Surrogate-model predictions

We ran ML-predicted r2SCAN on substitutional Zn on the Si sublattice diffusing with a Si vacancy in CoSi2 (space group Fm-3m) (fluorite-type) and found that its migration barrier is 1.79 eV.

We ran ML-predicted HSE06 on Cd_int with charge +2 in Cu2O (space group Pn-3m) (cuprite) and found that its hopping barrier for long-range diffusion is 0.39 eV.

We ran estimated HSE06 on the 1NN complex of one Si atom in place of a host Ga atom with the N_i defect in β-Ga2O3 and found that its binding energy for all-neutral constituents is 1.99 eV.

When I at a site normally held by O paired with Al on the In sublattice at nearest-neighbour distance in bixbyite In2O3 is calculated with surrogate HSE06 (remark: shallow levels aren't counted), the transition level above valence band (+3/+1) is 0.7 eV.

When a H atom at an interstitial site beside Sn on the Al site in alpha-Al2O3 (space group R-3c) is calculated with ML-predicted HSE06, the binding energy with the Fermi level at the conduction band's bottom is 0.3 eV.

We ran ML-HSE06 on B on C's site next to Be on Si's site in 3C-SiC and found that its binding energy (positive if they attract) (between neutral defects) is 1.7 eV.

When the In_Si-Ta_Zr complex in zircon, ZrSiO4 is calculated with estimated HSE06 (remark: shallow levels aren't counted), the +1/0 charge-state transition energy above the VBM is 0.4 eV.

When a single Ti atom replacing Zn paired with Sn at a site normally held by Zn at nearest-neighbour distance in wurtzite ZnO is calculated with ML-HSE06, the binding energy (positive if they attract) (Fermi level at mid-gap) is -1.61 eV.

When a complex of a Ge atom occupying a Si site and P in place of one Si atom in silicon is calculated with ML-predicted HSE06, the binding energy with the Fermi level at the conduction band's bottom is -0.01 eV.

When Zr_Zn bound to a nearest-neighbour Zn vacancy in the 0 charge state in ZnSe (space group F-43m) (zinc-blende) is calculated with ML-estimated r2SCAN, the hopping barrier for long-range diffusion is 1.57 eV.

When the -2 state of interstitial C atoms in zinc-blende CdTe is calculated with ML-predicted HSE06, the rate-limiting migration barrier is 1.02 eV.

When Y at a Ge site beside Ti on the Ge site in alpha-quartz GeO2 is calculated with surrogate HSE06, the complex binding energy with E_F at mid-gap is 0.14 eV.